Machine-learning estimates:

Formula; Method; Remark; Separation work [J/m²]
film of HgI2(001) (P42/nmc) on Te(10-10) (P3121); ML-r2SCAN+rVV10; this method failed a lab check; 0.2
film of CuS2(110) (Pa-3) on CaO(100) (Fm-3m); ML-r2SCAN+rVV10; this method failed a lab check; 0.5
film of CoGe(110) (C2/m) on Nd2O2Te(103) (I4/mmm); ML-r2SCAN+rVV10; this method failed a lab check; 1.3
P21 Te2O5(100) on P63mc CdS(10-10), fit 2; ML-r2SCAN+rVV10; this method failed a lab check; 0.8
film of Ir(111) (Fm-3m) on GeTe(11-20) (R3m); ML-r2SCAN+rVV10; this method failed a lab check; 2.5
film of Ar(110) (Fm-3m) on CdP2(110) (Pna21), lattice match 2; ML-r2SCAN+rVV10; this method failed a lab check; 0.1
film of Ta2C(0001) (P-3m1) on Sc4C3(110) (I-43d); ML-r2SCAN+rVV10; this method failed a lab check; 3.6
film of BaSnO3(100) (Pm-3m) on FePt(101) (P4/mmm); ML-r2SCAN+rVV10; this method failed a lab check; 2.3